However they are worded, all statements below give machine-learned estimates of the named method's results, not calculations or measurements. Some random noise has been added.

For bismuth on the phosphorus site next to tantalum at an interstitial site (Bi_P–Ta_i) in gallium phosphide (GaP), the ML-HSE06 binding energy for neutral defects (positive if bound) is 0.3 eV.
Entry for the NiGe/SiGe(110) heterointerface hosting substitutional sulfur (remark: an idealized interface): ML-r2SCAN segregation energy (negative when the best interface site is more stable than a site inside the semiconductor) = -2.4 eV.
Density functional theory with ML-r2SCAN puts the work of separation (relaxed separated slabs minus the joined interface, per unit area, with the impurity on its preferred side) for Al(111) in contact with TaB(101) across an interface containing an amount of nitrogen equivalent to 1/3 ML (remark: not checked against measurements) at 2.6 J/m².
Using ML-r2SCAN, we find that the best-site segregation energy (interface minus semiconductor interior) for an interface between Ta and Si(110) containing an extra oxygen atom between lattice sites (remark: an idealized interface) is -0.5 eV.
Our ML-HSE06 estimate of the interstitial-to-cluster binding energy for niobium at an interstitial site held at the vacancy-centred Te4V cluster in diamond cubic silicon (Fd-3m, No. 227) (remark: all defects neutral) is 0.71 eV.
The interfacial work of separation (both surfaces relaxed, impurity retained by the one that binds it more strongly) obtained with ML-r2SCAN for Pb(001) on TaSi2(10-11) with 6.3 atoms of nitrogen per square nanometre between them (remark: not checked against measurements) is 0.61 J/m².
If ML-r2SCAN is used for the NiAl(110)/K-terminated KMgF3(001) interface with oxygen impurities at 5.3e14 cm⁻² (remark: not checked against measurements), the resulting work of separation (relaxed, with the impurity staying on whichever surface gives the lower energy) is 0.3 J/m².
Going by ML-r2SCAN, the bulk-to-interface transfer energy (dopant energy at the best interface site minus that in the semiconductor) for beryllium occupying one Ge site at an interface site in the ErSi/Ge(001) stack (remark: an idealized interface) should be about -1.0 eV.
What does ML-HSE06 give for the E$_{bind}$ (neutral pair from neutral constituents, > 0 is attractive) of an Au–Bi defect pair ($\mathrm{Au_{Si}}$–$\mathrm{Bi_{Si}}$) in Si-I? about 1.4 eV.
Checked the ML-HSE06 pairing energy (neutral pair from neutral constituents, positive means attraction) for Bi on Si's site next to Mn on Si's site in diamond cubic Si (Fd-3m) and got 1.6 eV.
